Surrogate-model predictions

cubic zirconium carbide (100)/hexagonal lanthanum(0001) by ML-estimated r²SCAN+rVV10 → work of separation 2.2 J/m²
Pmmn RuB2(110) on I-42d CuInS2(110) by ML-estimated r²SCAN+rVV10 (remark: this method failed a lab check: work of separation) → work of separation 1.7 J/m²
Cmcm FeAl6(111) on Im-3m Fe(110) by ML-estimated r²SCAN+rVV10 → work of separation 4 J/m²
trigonal Ti3O(0001)/tungsten(110) (Im-3m) by ML-estimated r²SCAN+rVV10 → work of separation 5.9 J/m²
tetragonal indium(001)/hexagonal tungsten mononitride (10-12) by ML-estimated r²SCAN+rVV10 → work of separation 2.7 J/m²
tetragonal ruthenium dioxide (100)/monoclinic barium bismuthate (010) by ML-estimated r²SCAN+rVV10 (remark: this method failed a lab check: work of separation) → work of separation 1.7 J/m²
Pm-3m NiAl(110) on I-42d CdSnAs2(100) by ML-estimated r²SCAN+rVV10 (remark: this method failed a lab check: work of separation) → work of separation 1.5 J/m²
Sb(0001) on BeAl2O4(100) (olivine structure) by ML-estimated r²SCAN+rVV10 (remark: this method failed a lab check: a work of adhesion's change between two substrates) → work of separation 0.6 J/m²
iron(110)–disilicon dinitride oxide (010) interface by ML-estimated r²SCAN+rVV10 (remark: this method failed its lab check) → work of separation 2.7 J/m²
cubic praseodymium hexaboride (111)/tetragonal yttrium phosphate (110) by ML-estimated r²SCAN+rVV10 (remark: this method failed a lab check: work of separation) → work of separation 1 J/m²
iron(110)–baddeleyite-structured hafnium oxide (111) interface by ML-estimated r²SCAN+rVV10 (remark: this method failed a lab check: a work of adhesion's change between two substrates) → work of separation 1.6 J/m²
cubic iridium(111)/cubic ScPt(110) by ML-estimated r²SCAN+rVV10 → work of separation 4.1 J/m²
cubic calcium fluoride (111)/monoclinic lutetium pyrosilicate (110) by ML-estimated r²SCAN+rVV10 → work of separation 1.3 J/m²
cubic Ti3AlC(100)/orthorhombic Ba2PdF6(100) by ML-estimated r²SCAN+rVV10 (remark: this method failed a lab check: work of separation) → work of separation 1.9 J/m²
platinum(001)–molybdenum monoboride (110) interface by ML-estimated r²SCAN+rVV10 (remark: this method has passed no lab check, and failed one on pairs that react) → work of separation 4.5 J/m²
cubic LaRh2(111)/cubic LuIr2(111) by ML-estimated r²SCAN+rVV10 → work of separation 4 J/m²
orthorhombic FeAl3Si2(001)/cubic ThGe(100) by ML-estimated r²SCAN+rVV10 → work of separation 2.6 J/m²
cubic niobium-tin(110)/hexagonal Pt2B(0001) by ML-estimated r²SCAN+rVV10 → work of separation 4.6 J/m²
hexagonal carbon(0001)/hexagonal CaAgAs(0001) by ML-estimated r²SCAN+rVV10 (remark: this method failed a lab check: work of separation) → work of separation 0.3 J/m²
cubic YAg(111)/orthorhombic Hf3AlN(010) by ML-estimated r²SCAN+rVV10 → work of separation 3.1 J/m²
cubic barium telluride (100)/monoclinic Zn3Mo2O9(101) by ML-estimated r²SCAN+rVV10 → work of separation 0.6 J/m²
I4/mmm Hf3Te2(001) on I4/mmm TiAl3(001) by ML-estimated r²SCAN+rVV10 → work of separation 1.6 J/m²
cubic LaRu2(100)/tetragonal diplatinum silicide (112) by ML-estimated r²SCAN+rVV10 → work of separation 3.2 J/m²
tetragonal neodymium oxytelluride (103)/cubic aluminum antimonide (110) by ML-estimated r²SCAN+rVV10 → work of separation 0.8 J/m²